Estimated by a model fitted to DFT

{"compound": "C", "space_group": "No. 227", "system": "substitutional O complexed with substitutional Cl (O_C–Cl_C)", "method": "estimated DFT-HSE06", "binding energy (Cl_C⁺² + O_C⁺¹ ⇌ (Cl_C–O_C)⁺³, positive if bound) [eV]": 2.96}
{"compound": "wurtzite BeO", "space_group": "No. 186", "system": "vacancy-assisted diffusion of substitutional Cl on O sites, q=-1", "method": "ML-DFT-HSE06", "migration barrier [eV]": 5.58}
{"compound": "cuprite Cu2O", "space_group": "No. 224", "system": "Ca hopping between interstitial positions, q=+2", "method": "ML-predicted DFT-r2SCAN", "migration barrier [eV]": 0.35}
{"compound": "ordered Hf0.5Zr0.5O2", "space_group": "No. 7", "system": "Si-for-Zr substitution complexed with an Al-for-Zr substitution (Si_Zr–Al_Zr), long-range-ordered alloy", "method": "ML-estimated DFT-HSE06", "binding energy (Fermi level at the conduction band minimum, positive if bound) [eV]": 0.26}
{"compound": "monoclinic HfO2", "space_group": "P21/c", "system": "Be on Hf's site next to Ta on Hf's site", "method": "ML-estimated DFT-HSE06", "binding energy (neutral defects, positive if bound) [eV]": 3.62}
{"compound": "alpha-quartz SiO2", "space_group": "No. 154", "system": "H at an interstitial site complexed with a Be-for-Si substitution (H_i–Be_Si)", "method": "estimated DFT-HSE06", "remark": "shallow levels aren't counted", "(0/−1) CTL above the VBM [eV]": 1.57}
{"compound": "sphalerite ZnSe", "system": "Y-for-Zn substitution complexed with a Ca-for-Zn substitution (Y_Zn–Ca_Zn)", "method": "ML-DFT-HSE06", "binding energy (Ca_Zn⁰ + Y_Zn⁺¹ ⇌ (Ca_Zn–Y_Zn)⁺¹, positive if bound) [eV]": 0.01}
{"compound": "wurtzite AlN", "space_group": "No. 186", "system": "Si hopping between interstitial positions, q=-2", "method": "ML-predicted DFT-r2SCAN", "migration barrier [eV]": 1.5}